Task: estimate the ML-HSE06 result for Ca2ZrSnO6 (R3).
Answer: optical dielectric constant 3.74

Task: estimate the ML-r²SCAN and r²SCAN+rVV10 result for MgSn(H2PO2)6 (R-3).
Answer: optical dielectric constant 2.52

Task: estimate the ML-r²SCANh result for LaScN2 (R-3m).
Answer: optical dielectric constant 9.4

Task: estimate the ML-HSE06 result for K21Rb3As8 (C2/m).
Answer: optical dielectric constant 5.66

Task: estimate the ML-HSE06 result for CaBiTaO5 (P-4m2).
Answer: optical dielectric constant 4.30

Q: What does ML-HSE06 give for CuSc2O4 (P21)?
A: The optical dielectric constant is 4.41.

Task: estimate the ML-HSE06 result for C12H11NO2S2 (P-1).
Answer: optical dielectric constant 3.17

Q: What does ML-r²SCANh give for Cs2SiTe3 (P42/m)?
A: The optical dielectric constant is 4.30.